Surrogate-model predictions

{"compound": "PtSn(10-11) [P63/mmc] grown on YSi2(10-10) [P6/mmm]", "method": "surrogate r2SCAN+rVV10", "work of separation [J/m²]": 2.67}
{"compound": "VB2(10-11) [P6/mmm] grown on ScTe(10-11) [P63/mmc]", "method": "surrogate r2SCAN+rVV10", "work of separation [J/m²]": 2.48}
{"compound": "HfS3(001) [P21/m] grown on Na3As(10-10) [P63/mmc]", "method": "surrogate r2SCAN+rVV10", "work of separation [J/m²]": 0.38}
{"compound": "IrO2(101) [P42/mnm] grown on Cu3Au(111) [Pm-3m]", "method": "surrogate r2SCAN+rVV10", "work of separation [J/m²]": 2.23}
{"compound": "LiGa(100) [Fd-3m] grown on Pt2Si(100) [I4/mmm]", "method": "surrogate r2SCAN+rVV10", "work of separation [J/m²]": 2.56}
{"compound": "Hf2Si(211) [I4/mcm] grown on MgO(100) [Fm-3m]", "method": "surrogate r2SCAN+rVV10", "remark": "this method failed a lab check: work of separation", "work of separation [J/m²]": 1.12}
{"compound": "ZrNi3(10-10) [P63/mmc] grown on BaCO3(100) [Pnma]", "method": "surrogate r2SCAN+rVV10", "remark": "this method failed a lab check: work of separation", "work of separation [J/m²]": 0.99}
{"compound": "Pm-3m YbIn(100) on Fm-3m LiCl(100)", "method": "surrogate r2SCAN+rVV10", "remark": "this method failed a lab check: work of separation", "work of separation [J/m²]": 0.58}